compound	symmetry	functional	remark	result
Y2TiBi4S2O17	P-1	ML-r2SCAN+rVV10	-	estimated spin-orbit-corrected direct band-gap energy 3.0 eV
NbH10C4OS2Cl3	P1	ML-HSE06	-	estimated smallest direct gap 3.3 eV
amorphous Sn40Ga38Au22 oxide	-	ML-r2SCAN+rVV10	a learned potential made the glass	mean cation coordination number 5.2
WIr3Al3Si2	Cmmm	ML-r2SCAN	-	estimated E_gap with SO coupling 0.0 eV
La5U2Sb2Pd5	P2/c	ML-r2SCAN	-	electronic density of states at the Fermi level N(E_F) 0.57 per eV per atom
triclinic InAlNb₂Rb₄S₈	P1̄, no. 2	ML-HSE06	-	optical anisotropy Δn 0.59
monoclinic CrSc₂F₈	C2/m, no. 12	ML-r2SCAN+U	-	Curie–Weiss temperature 5 K
triclinic C₁₇H₁₆N₂O₄S	P1̄, no. 2	ML-r2SCAN+rVV10 shifted to the HSE06 gap	-	direct absorption edge (α = 1 μm⁻¹) 3.0 eV